Ge5Bi in P6/mmm | ML-r²SCAN | solar energy absorption of an opaque layer: 27.5 %
LaScCo4In2 in P-6m2 | ML-r²SCAN | solar energy absorption of an opaque layer: 41.5 %
STi3Au4 in P3m1 | ML-r²SCAN | solar energy absorption of an opaque layer: 43.4 %
MoMg in P4/mmm | ML-r²SCAN | solar energy absorption of an opaque layer: 44.2 %
Ca2NiCu3 in P63/mmc | ML-r²SCAN | solar energy absorption of an opaque layer: 34.6 %
Mg3Ti2ZnPt12 in P4_2/mnm | ML-r²SCAN | solar energy absorption of an opaque layer: 38.0 %
Sn4Sb2P in R-3m | ML-r2SCAN+rVV10 | solar energy absorption of an opaque layer: 21.7 %
CrNi5Pt2 in Pbam | ML-r²SCAN | solar energy absorption of an opaque layer: 28.8 %
Sc5Nd6Al in Immm | ML-r²SCAN | solar energy absorption of an opaque layer: 37.4 %
SrAu2CuSn in P4/nmm | ML-r²SCAN | solar energy absorption of an opaque layer: 34.1 %
Ca4Au3Pd in Pmm2 | ML-r²SCAN | solar energy absorption of an opaque layer: 41.5 %
CeNi6In6 in P6/mmm | ML-r²SCAN | solar energy absorption of an opaque layer: 42.9 %
Ca2GeBi2Pd2Au3 in Cm | ML-r²SCAN | solar energy absorption of an opaque layer: 40.9 %
Sc4Pt5Ru in P4/mmm | ML-r²SCAN | solar energy absorption of an opaque layer: 37.4 %
La4HfSi4Sn2Ge in P2_13 | ML-r²SCAN | solar energy absorption of an opaque layer: 47.3 %
Zr4Fe3 in C2/m | ML-r²SCAN | solar energy absorption of an opaque layer: 39.8 %
KCaNi4P4 in P-6m2 | ML-r²SCAN | solar energy absorption of an opaque layer: 46.9 %
Rh2HfMn in Fm-3m | ML-r²SCAN | solar energy absorption of an opaque layer: 45.5 %
Sr2PdIn6 in P-3m1 | ML-r²SCAN | solar energy absorption of an opaque layer: 28.8 %
Sc3Nb2Al4Mo6 in P2/c | ML-r²SCAN | solar energy absorption of an opaque layer: 39.8 %
Nb3W2Fe in Cmmm | ML-r²SCAN | solar energy absorption of an opaque layer: 35.1 %
Ca3BaSn12 in P4/mmm | ML-r²SCAN | solar energy absorption of an opaque layer: 18.0 %
Ca4Pt2Cu in R-3m | ML-r²SCAN | solar energy absorption of an opaque layer: 42.2 %
Y12Mg9Ti14Al2N3 in I4mm | ML-r²SCAN | solar energy absorption of an opaque layer: 43.2 %